Output of a DFT surrogate for real and hypothetical materials

Rh(110)/1L-MoSSe (Se side down) contact | ML-r2SCAN+rVV10 with HSE06 band edges (remark: this method failed a lab check) | barrier height Φ_Bn 1.00 eV
SrCa6Ir in C2/c | ML-r2SCAN | electron-phonon resistivity at 300 K 26.4 μΩ·cm
a-HfO₁.₄₅N₀.₃₆ on top of GaN | ML-r2SCAN with hybrid band edges (remark: a learned potential made the glass; this method failed a lab check) | electron injection barrier 1.32 eV
Al₃ZnTe₂ in P6₃/mmc, (0001) surface | ML-r2SCAN | E_ads of OH (r2SCAN) 0.05 eV